Cs2LiY(BH4)6 (space group Fm-3, cubic) | ML-DFT (r2SCAN) | modulus of rigidity (G) 8.8 GPa
Ca8In3Pt5Au16 (space group P-1, triclinic) | ML-DFT (r2SCAN) | plasma frequency ω_p 3.39 eV
ScRh3Ge3 (space group C2/c) | ML-DFT (r2SCAN) | ΔE_f -0.70 eV per atom
Zn2TaN3 (space group P63mc, hexagonal) | ML-DFT (r2SCAN) | high-frequency relative permittivity 6.41
Mg3Zn15Ni12Ge8C2 (space group P-6m2, hexagonal) | ML-r2SCAN+rVV10 | ΔE_f -0.17 eV per atom
ReBr4 (011) (space group P2/c, monoclinic) | ML-r2SCAN+rVV10 | E_surf 0.15 J/m^2
Bi(0001) on β-NaFeO2-type MgSiN2(100) | ML-r2SCAN+rVV10 with HSE06 band edges | n-type Schottky barrier height 3.26 eV
Sc3In/GaN(10-10) interface | ML-r2SCAN with HSE06 band edges (remark: this method failed a lab check) | n-type Schottky barrier height 0.68 eV
Er4Au3Sc (space group Pmm2, orthorhombic) | ML-DFT (r2SCAN) | ρ(300 K) 80 uOhm cm
Ho5Sc5Co2BiSb3 (space group Pmc21) | ML-r2SCAN+rVV10 | modulus of rigidity (G) 42.7 GPa
Ga2SiO5 (space group Pnma, orthorhombic), gallium-on-silicon antisite, in the growth environment that most promotes this defect | ML-r2SCAN with HSE06 band edges (remark: further charges may be stable) | defect formation energy with E_F halfway between the VBM and CBM 1.32 eV
AcVO4 (space group I41/a, tetragonal), molybdenum substituting for vanadium, in the growth environment that most promotes this defect | ML-r2SCAN with HSE06 band edges (remark: further charges may be stable) | defect formation energy with E_F halfway between the VBM and CBM -1.35 eV
Mg3ZnAl3Ge2 (11-21) (space group P-62m, hexagonal) | ML-DFT (r2SCAN) | workfunction 4.05 eV
Y3SnB (space group Pm-3m, cubic) | ML-DFT (r2SCAN) | plasma frequency ω_p 1.50 eV
Ge8Te7Se (space group R3m, rhombohedral), gallium substituting for germanium | ML-r2SCAN+rVV10 with HSE06 band edges (remark: further charges may be stable) | (0/−) CTL above the VBM 0.03 eV
Dy2Hf2MgAlSi4 (space group P3m1, trigonal) | ML-r2SCAN, quasi-harmonic to first order | α_V/3 at 300 K (r2SCAN) 9.6 ppm/K
Hg4TeSe3 (space group P-43m, cubic), diffusion of interstitial mercury, ion charge: 2, path: the easiest | ML-HSE06 on a learned potential's paths | activation barrier for hopping 0.42 eV
In7NiAs7Se (space group I4/mmm, tetragonal) | ML-r2SCAN+rVV10 | K_0 72 GPa
Y3Au2/GaN(10-10) interface | ML-DFT (r2SCAN) | interface energy per unit area -0.71 J/m^2
In0.4375Ga0.5625As0.0625P0.9375/ZnMgSe (Zn fraction 0.6875), pseudomorphic on GaAs(110) | ML-HSE06 with spin–orbit coupling (remark: this method failed a lab check) | conduction band offset E_c(Zn0.6875Mg0.3125Se) − E_c(In0.4375Ga0.5625As0.0625P0.9375) 0.02 eV
FeSi(110)/SnTe(110) interface | ML-r2SCAN+rVV10 with HSE06 band edges | valence band offset E_v(FeSi) − E_v(SnTe) -0.75 eV
Mg4SnW2O12 (11-20) (space group R-3, rhombohedral) | ML-DFT (r2SCAN) | valence band maximum below the vacuum level 7.17 eV
Ba3ZnB5O10(AsO4) (space group R3m, rhombohedral) | ML-DFT (r2SCAN) | electronic contribution to the dielectric constant from r2SCAN 2.94
La2Pd3SnGe4 (space group P-4m2) | ML-DFT (r2SCAN) | K_0 102 GPa
RuO2(110)/1L WSi2N4 junction | ML-r2SCAN+rVV10 with HSE06 band edges (remark: this method failed a lab check) | n-type Schottky barrier height 2.06 eV
ZnInAlSe4 (space group P4/nbm, tetragonal), neutral aluminum vacancy defect, Al-rich | ML-r2SCAN+rVV10 | energy of formation 4.89 eV
Ba9Ca3La12AlTe23 (space group C2/m, monoclinic) | ML-r2SCAN+rVV10 | predicted bandgap energy 0.00 eV
Zn(0001) on wurtzite-type ZnO(10−10) | ML-r2SCAN+rVV10 with HSE06 band edges | n-type Schottky barrier height 0.03 eV
Gd4Ta4BrCl3O14 (space group C2/m, monoclinic) | ML-DFT (r2SCAN) | ΔE_f -3.24 eV per atom
Ti4N (space group R32, rhombohedral) | ML-DFT (r2SCAN) | ΔE_f -0.84 eV per atom
SrTe2O6 (space group Cmcm), (110) surface | ML-r2SCAN+rVV10 | valence band maximum below the vacuum level 6.30 eV
TiCdTe9As6P2 (space group Fmmm, orthorhombic) | ML-HSEsol | static relative permittivity 89